Estimated by a model fitted to DFT

Formula & Functional & Remark & Ideal work of separation [J/m2] \\
\hline
film of I4/mcm copper dialuminide (110) on I4/mmm Ba$_2$ZnN$_2$ (001) & ML-r2SCAN+rVV10 & this method failed a lab check: work of separation & 1.55 \\
film of P6$_3$/mmc hafnium (10$\bar{1}$0) on I4/mmm Sr$_4$P$_2$O (101) & ML-r2SCAN+rVV10 & this method failed a lab check: work of separation & 1.55 \\
Fm-3m LaTe(100) on F-43m ScNiBi(110) & ML-r2SCAN+rVV10 & this method failed a lab check: work of separation & 1.15 \\
film of Fm$\bar{3}$m praseodymium nitride (100) on Pmc2$_1$ ScAlN$_2$ (010) [wurtzite (10-10)] & ML-r2SCAN+rVV10 & - & 1.38 \\
film of Pnna GeAsSe (001) on C2/c lutetium niobate (010) & ML-r2SCAN+rVV10 & - & 0.35 \\
C2/c Li3TaO4(001) on P4/nmm LaOF(100) & ML-r2SCAN+rVV10 & - & 1.43 \\
Si-terminated lanthanum oxyorthosilicate (010)/cobalt aluminide (110) interface & ML-r2SCAN+rVV10 & this method failed a lab check: a work of adhesion's change between two substrates & 0.9 \\
C2/m CoGe(110) on P63/mmc AuSn(10-11) & ML-r2SCAN+rVV10 & - & 2.25 \\
film of R$\bar{3}$ bismuth triiodide (0001) on Pmn2$_1$ Cu$_2$HgSiS$_4$ (010) & ML-r2SCAN+rVV10 & - & 0.23 \\
film of P4$_1$2$_1$2 silica (101) on Pnma TlAgTe (001) & ML-r2SCAN+rVV10 & - & 1.6 \\
film of C2/m Ni$_3$Sn$_4$ (100) on P$\bar{6}$m2 molybdenum phosphide (10$\bar{1}$0) & ML-r2SCAN+rVV10 & - & 2.59 \\
P4/nmm SnO(001) on Pnma SrH2(100) & ML-r2SCAN+rVV10 & - & 0.42 \\
film of Pm$\bar{3}$m TbZn (110) on P4$_2$/n silver orthosilicate (111) & ML-r2SCAN+rVV10 & this method failed a lab check: work of separation & 3.25 \\
P42/mnm RuO2(110) on Pm-3m TiRu(100) & ML-r2SCAN+rVV10 & - & 6.51 \\
film of C2/m Pt$_3$Si (110) on P4$_2$/mnm tin dioxide (100) & ML-r2SCAN+rVV10 & this method failed a lab check: work of separation & 1.83 \\
Pt(001) on CeO2(110) (fluorite structure) & ML-r2SCAN+rVV10 & this method failed a lab check: a work of adhesion's change between two substrates & 1.66 \\
film of P$\bar{3}$1m cadmium metaarsenate (10$\bar{1}$2) on P4/mbm potassium tetrafluoroaluminate (001) & ML-r2SCAN+rVV10 & - & 0.35 \\
film of I4/mcm dimolybdenum boride (211) on C2/c Pd$_5$B$_2$ (100) & ML-r2SCAN+rVV10 & - & 3.63 \\
tantalum(V) nitride (110)/magnesium (0001) interface & ML-r2SCAN+rVV10 & this method failed its lab check & 1.14 \\
film of F$\bar{4}$3m aluminum arsenide (110) on I$\bar{4}$2m copper cadmium tin sulfide (001) & ML-r2SCAN+rVV10 & - & 0.51 \\
film of Fm$\bar{3}$m PtSn$_2$ (111) on F$\bar{4}$3m gallium phosphide (111)B & ML-r2SCAN+rVV10 & this method failed a lab check: work of separation & 1.46 \\
film of I4/mcm Nb$_5$Ge$_3$ (211) on Pm$\bar{3}$m TbHg (100) & ML-r2SCAN+rVV10 & - & 3.07 \\
Ta-terminated ditantalum boride (001)/rhodium (111) interface & ML-r2SCAN+rVV10 & this method has passed no lab check, and failed one on pairs that react & 6.09 \\
film of P6$_3$/mmc Hf$_3$Al$_3$C$_5$ (0001) on Pbcn rhodium(III) sulfide (001) & ML-r2SCAN+rVV10 & this method failed a lab check: work of separation & 2.66 \\